Output of a DFT surrogate for materials that may not exist (not simulated directly)

With ML-DFT-HSE06, we obtain for Hg$_{4}$OTe$_{3}$ [P$\bar{4}$3m] a formation energy of -0.2 eV/atom.

Calculations on amorphous SiO$_{2}$/HfO$_{2}$ with a mixed-oxide dipole layer (75% Ba, 25% Li) with ML-DFT-r2SCAN (remark: a learned potential made the glass; this method failed a lab check; the HfO2 is largely crystalline) yield a threshold shift of -1.30 V.